Learned estimates of DFT results for known or invented materials (not simulated directly):

With ML-r²SCAN, we obtain for the Hf3Nb–a-SiO2 interface (remark: a learned potential made the glass) an unrelaxed work of adhesion of 3.33 J/m².

With ML-r²SCAN, we obtain for the SrZr–a-ZrO2 interface (remark: a learned potential made the glass) an unrelaxed work of adhesion of 3.15 J/m².

Calculations on the MnTa–a-HfO2 interface with ML-r²SCAN (remark: a learned potential made the glass) yield an unrelaxed work of adhesion of 3.28 J/m².

With ML-r²SCAN, we obtain for largely disordered Ni3Zr on amorphous ZrO2 (remark: a learned potential made the glass) an unrelaxed work of adhesion of 3.69 J/m².